Al (aluminium) (Fm-3m, cubic), dilute limit of Ta doping by ML-r2SCAN -> dissolution energy from the elemental solute -0.74 eV
NiTiMoO6 (P4_2nm, tetragonal), titanium vacancy diffusion, ion charge: 2, path: the easiest by ML-r²SCAN+U on a learned potential's paths -> migration barrier Em 2.12 eV
ScTaCo2Bi2 (Pmn21) by ML-r²SCANh -> electronic contribution to the dielectric constant 18.5
ZnxCd1−xSe (x = 0.6875)/Hg0.6875Zn0.3125S0.75Se0.25 heterojunction, (001) orientation, at the in-plane lattice constant of Zn0.75Cd0.25Se by ML-HSE06 + SOC (remark: this method failed a lab check) -> band offset CBM(Hg0.6875Zn0.3125S0.75Se0.25) − CBM(Zn0.6875Cd0.3125Se) -1.03 eV
Ta2V3Ni (R-3m, rhombohedral) by ML-r2SCAN -> estimated Eg 0.00 eV
Yb3Ga2As2S2 (R-3m, rhombohedral), neutral V_S, S-rich by ML-r2SCAN -> E_f 5.24 eV
Ir (111)/NaCl (110) (rock salt type) interface by ML-r²SCAN+rVV10 with HSE06 band edges -> n-SBH 3.23 eV
amorphous Ge3N4 on monolayer MoS2 by ML-r²SCAN with hybrid band edges (remark: a learned potential made the glass; this method failed a lab check) -> conduction band offset (Ge3N4 relative to MoS2) 0.56 eV